ML estimates for materials that may not exist.

[ML-r2SCAN+U+rVV10] rubidium tetrachlorochromate(II) in I4/mmm: real part of the dielectric constant at a wavelength of 633 nm = 1.7
[ML-r²SCAN] BaAuInGa2 in Imm2: real part of the dielectric constant at a wavelength of 633 nm = -7.4
[ML-r²SCAN] AgNb2O6 in P-31m: real part of the dielectric constant at a wavelength of 633 nm = 3.6
[ML-r²SCAN] PtBiO2 in I-4: real part of the dielectric constant at a wavelength of 633 nm = 4.8
[ML-r²SCAN] Na3ZrFe2Ge4Ir5 in P-4: real part of the dielectric constant at a wavelength of 633 nm = 7.7
[ML-r²SCAN] LaZrGa3Pt18Au3 in R3m: real part of the dielectric constant at a wavelength of 633 nm = -1.6
[ML-r²SCAN] LaTi3Pd12 in P4/mmm: real part of the dielectric constant at a wavelength of 633 nm = 7.9
[ML-r²SCAN] Nb5In2Ga in Pbam: real part of the dielectric constant at a wavelength of 633 nm = 0.7